Surrogate-model predictions for real and hypothetical materials (not first-principles results).

crystal & space group & method & cohesive energy [eV per atom] \\
\hline
monoclinic Rb$_3$TiCl$_7$ & No. 8 & ML-r2SCAN+rVV10 & 3.6 \\
orthorhombic BaZr$_6$N$_8$ & No. 25 & ML-r2SCAN+rVV10 & 6.9 \\
orthorhombic Ba$_2$GeS$_3$H$_2$ & No. 62 & ML-r2SCAN meta-GGA & 3.9 \\
monoclinic Al$_4$Cu$_5$Au$_5$S$_{14}$ & No. 5 & ML-r2SCAN+rVV10 & 4.0 \\
orthorhombic BiSc$_3$S$_6$ & No. 26 & ML-r2SCAN+rVV10 & 5.2 \\
Ba4SiS2 & Cmc21 & ML-r2SCAN meta-GGA & 4.2 \\
orthorhombic TiAu$_3$P$_3$ & No. 62 & ML-r2SCAN+rVV10 & 4.2 \\
rhombohedral Li$_3$PuTe$_3$ & No. 148 & ML-r2SCAN meta-GGA & 3.4 \\
orthorhombic Mg$_9$As$_2$S$_6$ & No. 62 & ML-r2SCAN meta-GGA & 3.7 \\
tetragonal Sr$_5$MgZn$_7$Ga$_3$Cu & No. 115 & ML-r2SCAN meta-GGA & 2.3 \\
tetragonal CaEuPd$_4$N$_4$ & No. 129 & ML-r2SCAN meta-GGA & 4.5 \\
tetragonal YTe$_5$Ge & No. 123 & ML-r2SCAN meta-GGA & 3.3 \\
Sc4CuAu3 & Im-3m & ML-r2SCAN meta-GGA & 4.5 \\
monoclinic Cs$_2$NpO$_2$Cl$_4$ & No. 5 & ML-r2SCAN+rVV10 & 4.4 \\
orthorhombic Mg$_3$Al$_2$Hg$_3$Pd$_3$ & No. 73 & ML-r2SCAN meta-GGA & 2.8 \\
orthorhombic AgMo(CrO$_4$)F$_2$ & No. 63 & ML-r2SCAN+rVV10 & 5.0 \\
monoclinic Rb$_3$YBi$_2$Te$_6$ & No. 12 & ML-r2SCAN+rVV10 & 3.3 \\
tetragonal Hf$_3$In$_2$Pd$_2$SiTe & No. 119 & ML-r2SCAN+rVV10 & 5.3 \\
orthorhombic AuRu$_2$Rh & No. 40 & ML-r2SCAN meta-GGA & 5.3 \\
S2Co12Ni7 & Pm-3m & ML-r2SCAN meta-GGA & 4.5 \\
tetragonal Sr$_2$ZnRuO$_6$ & No. 139 & ML-r2SCAN meta-GGA & 4.9 \\
FeAg3Ge3O9 & Pnna & ML-r2SCAN meta-GGA & 4.5 \\
monoclinic RbSb$_2$Ir$_3$Pd$_2$Rh & No. 12 & ML-r2SCAN meta-GGA & 4.8 \\
cubic Ba$_2$P & No. 225 & ML-r2SCAN+rVV10 & 3.6 \\